# ML estimates for real and hypothetical materials (not first-principles results)

Calculations on the TiS/O-terminated diamond(111) interface with ML-DFT-r2SCAN yield an interface energy of -6.19 J/m².
Calculations on the HfB₂/CdTe(110) interface with ML-DFT-r2SCAN yield an interface energy of 1.93 J/m².
With ML-DFT-r2SCAN, we obtain for the TiSe/6H-SiC(000-1) interface an interface energy of 1.88 J/m².
Calculations on the Ca₅Au₃/Si(001) interface, with segregated Mo with ML-DFT-r2SCAN yield an interface energy of 0.33 J/m².